Surrogate-model predictions.

When Ca3ScV7O16 (space group P2/c) is calculated with ML-DFT-HSE06, the estimated energy band gap is 2.24 eV.
We ran ML-DFT-HSE06 on InAgTeSe (space group #160) and found that its estimated energy band gap is 0.09 eV.
We ran ML-DFT-HSE06 on SnPdCoSc (space group #31) and found that its estimated energy band gap is 0.00 eV.
When PtAgLaI4NO16 (space group #2) is calculated with ML-DFT-HSE06, the estimated energy band gap is 2.64 eV.
When Mo2SiSe4S2 (space group #164) is calculated with ML-HSE06+D3, the estimated energy band gap is 0.87 eV.
When CoCrTiSe4 (space group #8) is calculated with ML-DFT-HSE06, the estimated energy band gap is 0.54 eV.
We ran ML-DFT-HSE06 on Ti2Sm2O7 (space group #4) (remark: 4f levels left out) and found that its estimated energy band gap is 4.60 eV.
We ran ML-DFT-HSE06 on VRbCsOF5 (space group #4) and found that its estimated energy band gap is 5.24 eV.
We ran ML-G0W0 with spin-orbit coupling on MoOF4 (space group #79) and found that its estimated energy band gap is 7.46 eV.
We ran ML-DFT-HSE06 on GdLiGeO4 (space group #82) and found that its estimated energy band gap is 6.08 eV.
We ran ML-DFT-HSE06 on TiCoTeO6 (space group #102) and found that its estimated energy band gap is 2.83 eV.
When Ni4Ga6NbPaO18 (space group #115) is calculated with ML-DFT-HSE06, the estimated energy band gap is 3.50 eV.
We ran ML-GW (G₀W₀@r2SCAN) on ZnSr2O3 (space group #36) and found that its estimated energy band gap is 4.33 eV.
When In6KSi3As15O55 (space group #62) is calculated with ML-DFT-HSE06, the estimated energy band gap is 4.50 eV.
When CuCa2O2Br (space group #166) is calculated with ML-GW (G₀W₀@r2SCAN), the estimated energy band gap is 4.46 eV.
When Ga2PdHfSi2 (space group #115) is calculated with ML-DFT-HSE06, the estimated energy band gap is 0.00 eV.
We ran ML-DFT-HSE06 on SnTi8Fe7O24 (space group #119) and found that its estimated energy band gap is 1.66 eV.
When Cd2AlK3Cs2H12 (space group #139) is calculated with ML-DFT-HSE06, the estimated energy band gap is 3.36 eV.
When LaGeO3Cl (space group #12) is calculated with ML-DFT-HSE06, the estimated energy band gap is 5.83 eV.
We ran ML-DFT-HSE06 on PdHgRb2F6 (space group #225) and found that its estimated energy band gap is 2.41 eV.
We ran ML-DFT-HSE06 on SnTl2Li2Te4 (space group #132) and found that its estimated energy band gap is 0.92 eV.
We ran ML-DFT-HSE06 on Cu2KRb2Cl7 (space group #115) and found that its estimated energy band gap is 1.70 eV.
When Zn9Ni4La11 (space group #65) is calculated with ML-DFT-HSE06, the estimated energy band gap is 0.00 eV.
When Al2Ca2Se2O3 (space group #164) is calculated with ML-evGW0, the estimated energy band gap is 4.76 eV.
When ScTl5S4 (space group #8) is calculated with ML-DFT-HSE06, the estimated energy band gap is 1.67 eV.
We ran ML-DFT-HSE06 on Al2Cd2LiNaF12 (space group #149) and found that its estimated energy band gap is 7.25 eV.
We ran ML-HSE06+D3 on Ga4CdSb4Te (space group #229) and found that its estimated energy band gap is 0.23 eV.
We ran ML-DFT-HSE06 on MoNb4Sr7O20 (space group #164) and found that its estimated energy band gap is 3.62 eV.
When MgBaSiSe4 (space group #11) is calculated with ML-DFT-HSE06, the estimated energy band gap is 2.88 eV.
When Fr2ICl (space group #166) is calculated with ML-DFT-HSE06, the estimated energy band gap is 4.59 eV.
When CuLa2CsS4 (space group #63) is calculated with ML-DFT-HSE06, the estimated energy band gap is 1.95 eV.
We ran ML-G0W0 with spin-orbit coupling on NbAgTl2S4 (space group #70) and found that its estimated energy band gap is 2.84 eV.